ML MoSe2 contacted by TiS2 by ML-r2SCAN+rVV10 with HSE06 band edges (remark: this method failed a lab check) → electron injection barrier 1.73 eV